NiGeP2 [I-42d], Pt dopant on a Ge site (PtGe), in the growth that favours it most / ML-r²SCAN with HSE06 band edges (remark: further charges may be stable) / formation energy with Fermi level at valence band top (charge 0) 2.0 eV
ordered In0.5Ga0.5P [I-42d], P on the Ga site (PGa), in the growth that favours it most / ML-r²SCAN with HSE06 band edges (remark: further charges may be stable) / formation energy with Fermi level at valence band top (charge 0) 2.0 eV
HfCoN2 (hafnium cobalt nitride) [R-3m], missing N atom (VN), in the growth that favours it most / ML-r²SCAN with HSE06 band edges (remark: further charges may be stable) / formation energy with Fermi level at valence band top (charge 0) 2.1 eV
KAgHfSeS2 [P21/m], Ba on K's site, in the growth that favours it most / ML-r²SCAN with HSE06 band edges (remark: further charges may be stable) / formation energy with Fermi level at valence band top (charge 0) 1.1 eV
Ga4GeSb2Te [I-42m], F on Te's site, in the growth that favours it most / ML-r²SCAN+rVV10 with HSE06 band edges (remark: further charges may be stable) / formation energy with Fermi level at valence band top (charge 0) 2.4 eV
Cd4BeSe5 [I-4], V on Be's site, in the growth that favours it most / ML-r²SCAN+rVV10 with HSE06 band edges (remark: further charges may be stable) / formation energy with Fermi level at valence band top (charge 0) 1.0 eV
MgIn2SiP4 [I-42m], Mg on the In site (MgIn), in the growth that favours it most / ML-r²SCAN with HSE06 band edges (remark: further charges may be stable) / formation energy with Fermi level at valence band top (charge 0) 1.4 eV
Cu2CdSiTe4 [P-1], Cu vacancy, in the growth that favours it most / ML-r²SCAN with HSE06 band edges (remark: further charges may be stable) / formation energy with Fermi level at valence band top (charge 0) 0.4 eV
Ag2CdSnSeS3 [Cm], Li on Cd's site, in the growth that favours it most / ML-r²SCAN+rVV10 with HSE06 band edges (remark: further charges may be stable) / formation energy with Fermi level at valence band top (charge 0) 0.9 eV
ZnCdGe2AsP3 [R-3], As vacancy, in the growth that favours it most / ML-r²SCAN with HSE06 band edges (remark: further charges may be stable) / formation energy with Fermi level at valence band top (charge 0) 1.7 eV
ordered Mg0.25Hg0.25Cd0.5Se [I-42m], La dopant on a Hg site (LaHg), in the growth that favours it most / ML-r²SCAN+rVV10 with HSE06 band edges (remark: further charges may be stable) / formation energy with Fermi level at valence band top (charge 0) 1.9 eV
LiGeTe [Pbca], N dopant on a Te site (NTe), in the growth that favours it most / ML-r²SCAN with HSE06 band edges (remark: further charges may be stable) / formation energy with Fermi level at valence band top (charge 0) 2.9 eV
Tl2Se2O [I41md], Ir dopant on a Se site (IrSe), in the growth that favours it most / ML-r²SCAN+rVV10 with HSE06 band edges (remark: further charges may be stable) / formation energy with Fermi level at valence band top (charge 0) 3.0 eV
yttrium tantalate [P2/c], Mg dopant on an Y site (MgY), in the growth that favours it most / ML-r²SCAN with HSE06 band edges (remark: further charges may be stable) / formation energy with Fermi level at valence band top (charge 0) 2.5 eV
ordered Ga0.5Al0.5F3 [R-3], Se dopant on a F site (SeF), in the growth that favours it most / ML-r²SCAN with HSE06 band edges (remark: further charges may be stable) / formation energy with Fermi level at valence band top (charge 0) 2.9 eV
Ge(SeO3)2 [P21/c], H interstitial (H_i), in the growth that favours it most / ML-r²SCAN with HSE06 band edges (remark: further charges may be stable) / formation energy with Fermi level at valence band top (charge 0) 1.7 eV
SrBe12As6O29 [P21/c], Be on the As site (BeAs), in the growth that favours it most / ML-r²SCAN with HSE06 band edges (remark: further charges may be stable) / formation energy with Fermi level at valence band top (charge 0) 4.8 eV
copper vanadium telluride [P-43m], In dopant on a Cu site (In_Cu), in the growth that favours it most / ML-r²SCAN with HSE06 band edges (remark: further charges may be stable) / formation energy with Fermi level at valence band top (charge 0) 1.3 eV
ordered Ga0.25In0.75P [P-43m], S dopant on a P site (SP), in the growth that favours it most / ML-r²SCAN with HSE06 band edges (remark: further charges may be stable) / formation energy with Fermi level at valence band top (charge 0) 0.9 eV
Bi2Al4O9 [Pbam], Y on Bi's site, in the growth that favours it most / ML-r²SCAN with HSE06 band edges (remark: further charges may be stable) / formation energy with Fermi level at valence band top (charge 0) 0.9 eV
Zn2GaSbN4 [Pmn21], H interstitial (H_i), in the growth that favours it most / ML-r²SCAN with HSE06 band edges (remark: further charges may be stable) / formation energy with Fermi level at valence band top (charge 0) 1.6 eV
Ca2NF [Fd-3m], N vacancy, in the growth that favours it most / ML-r²SCAN with HSE06 band edges (remark: further charges may be stable) / formation energy with Fermi level at valence band top (charge 0) 1.5 eV
ordered ZnSnAs0.5P1.5 [C2], O dopant on an As site (OAs), in the growth that favours it most / ML-r²SCAN with HSE06 band edges (remark: further charges may be stable) / formation energy with Fermi level at valence band top (charge 0) 2.1 eV
Ba5Sn2P6 (barium tin phosphide) [Pbam], Sn on the P site (SnP), in the growth that favours it most / ML-r²SCAN+rVV10 with HSE06 band edges (remark: further charges may be stable) / formation energy with Fermi level at valence band top (charge 0) 1.0 eV
Ba2TmNbO6 (barium thulium niobium oxide) [Fm-3m], K dopant on a Ba site (KBa), in the growth that favours it most / ML-r²SCAN with HSE06 band edges (remark: further charges may be stable) / formation energy with Fermi level at valence band top (charge 0) 1.2 eV
Y2O3 [P-3m1], Zr on Y's site, in the growth that favours it most / ML-r²SCAN with HSE06 band edges (remark: further charges may be stable) / formation energy with Fermi level at valence band top (charge 0) 1.4 eV
ordered Ga0.5Al0.5Sb [R3m], Si dopant on a Ga site (SiGa), in the growth that favours it most / ML-r²SCAN+rVV10 with HSE06 band edges (remark: further charges may be stable) / formation energy with Fermi level at valence band top (charge 0) 1.3 eV
Mg2(BO3)F [Pnma], C dopant on a B site (CB), in the growth that favours it most / ML-r²SCAN with HSE06 band edges (remark: further charges may be stable) / formation energy with Fermi level at valence band top (charge 0) 2.9 eV
rhodium(III) oxide(II), Cl dopant on an O site (ClO), in the growth that favours it most / ML-r²SCAN with HSE06 band edges (remark: further charges may be stable) / formation energy with Fermi level at valence band top (charge 0) 3.7 eV
C22H22N4 [P-1], missing N atom (VN), in the growth that favours it most / ML-r²SCAN with HSE06 band edges (remark: further charges may be stable) / formation energy with Fermi level at valence band top (charge 0) 1.9 eV
Ba5Pt2O9 (barium platinum oxide) [P321], Cl dopant on an O site (ClO), in the growth that favours it most / ML-r²SCAN with HSE06 band edges (remark: further charges may be stable) / formation energy with Fermi level at valence band top (charge 0) 2.4 eV
Ca2CuZn2P3 (calcium copper zinc phosphide) [P63/mmc], Sm dopant on a Ca site (SmCa), in the growth that favours it most / ML-r²SCAN with HSE06 band edges (remark: further charges may be stable) / formation energy with Fermi level at valence band top (charge 0) 1.1 eV